# Machine-learning estimates for possibly hypothetical materials (not simulated directly)

formula & space group & case & method & remark & result \\
\hline
triclinic AlSnPSe$_5$ & P-1 & - & ML-r2SCAN+rVV10 & without LO-TO splitting & maximum zone-center phonon frequency (no LO-TO splitting) 473 cm^-1 \\
orthorhombic YbPdIn$_4$ & Cmcm & - & ML-DFT-r2SCAN & - & predicted energy band gap 0.00 eV \\
TaS2 on 6H-SiC(000-1) & - & - & ML-r2SCAN with HSE06 band edges & this method failed a lab check & Schottky barrier height for electrons 1.09 eV \\
single-layer PtSe$_2$ contacted by TiTe$_2$ & - & - & ML-r2SCAN+rVV10 with HSE06 band edges & this method failed a lab check & Schottky barrier height for electrons 0.89 eV \\
Re-doped Cu at 700 K & - & - & ML-DFT-r2SCAN & - & free energy change per solute atom on segregation from the bulk to grain boundaries -0.26 eV \\
monoclinic Sr$_8$Au$_2$Sn & C2/m & - & ML-DFT-r2SCAN & - & predicted energy band gap 0.00 eV \\
orthorhombic HfCoSi & Pnma & - & ML-DFT-r2SCAN & - & average linear thermal expansivity at T = 300 K 7.9 ppm/°C \\
amorphous Si56Ca37Al7 oxide & - & - & ML-r2SCAN with HSE06's shift & a learned potential made the glass; this method failed a lab check & predicted optical gap E$_{opt}$ from Tauc extrapolation 6.46 eV \\
In$_{0.125}$Al$_{0.25}$Ga$_{0.625}$As$_{0.25}$P$_{0.25}$Sb$_{0.5}$–In$_{0.1875}$Ga$_{0.8125}$As$_{0.5}$Sb$_{0.5}$ heterointerface, strained to GaAs$_{0.25}$Sb$_{0.75}$ (001) & - & - & ML-HSE06 with spin–orbit coupling & this method failed a lab check & CBM of In$_{0.1875}$Ga$_{0.8125}$As$_{0.5}$Sb$_{0.5}$ relative to In$_{0.125}$Al$_{0.25}$Ga$_{0.625}$As$_{0.25}$P$_{0.25}$Sb$_{0.5}$ -0.37 eV \\
Sc6SiSe5 & C2/m & - & ML-DFT-HSE06 & - & predicted energy band gap 0.00 eV \\
single-layer phosphorene contacted by RhTe$_2$ & - & - & ML-r2SCAN+rVV10 & - & unrelaxed separation energy per unit area 0.34 J/m2 \\
KTa$_{0.5}$Nb$_{0.5}$O$_3$–KNbO$_3$ heterointerface, strained to PbHf$_{0.75}$Ti$_{0.25}$O$_3$ (001) & - & - & an ML model of a dielectric-dependent hybrid with spin–orbit coupling & this method failed a lab check & VBM of KTa$_{0.5}$Nb$_{0.5}$O$_3$ relative to KNbO$_3$ -0.06 eV \\
inverse spinel Zn$_2$SnO$_4$ & P4$_1$22 & Zn$_{i}$ diffusion, ion charge: 2, path: the easiest & ML-r2SCAN on a learned potential's paths & - & migration barrier 0.32 eV \\
P6/mmm ZrB2(0001) on R-3m RbLuSe2(10-14) & - & - & ML-r2SCAN+rVV10 with HSE06 band edges & this method failed a lab check & Schottky barrier height for electrons 0.59 eV \\
Ca3Ti6Tc4NiBi6 & C2/m & (100) surface & ML-DFT-r2SCAN & - & surface energy 0.63 J/m2 \\
fcc Rh & - & Ag in dilute solid solution & ML-DFT-r2SCAN & - & ΔH$_{sol}$ (elemental solute reference) 1.13 eV \\